Estimates for ideal, clean interfaces

Task: estimate the ML-predicted r2SCAN+rVV10 result for tetragonal Hf2Si(211) on a L12 NbIr3(110) substrate.
Answer: work of separation 5.8 J/m²

Q: What does ML-predicted r2SCAN+rVV10 give for P4/mmm TaRu(110) on Fdd2 Y3Ge5(010)?
A: The work of separation is 3 J/m².

Q: What does ML-predicted r2SCAN+rVV10 give for body-centered tetragonal In(110) on a wurtzite-derived Mg2PN3(100) substrate (remark: this method failed a lab check: work of separation)?
A: The work of separation is 0.7 J/m².

Q: What does ML-predicted r2SCAN+rVV10 give for Fm-3m CoSi2(111) on Cmcm TiSi2(010)?
A: The work of separation is 3 J/m².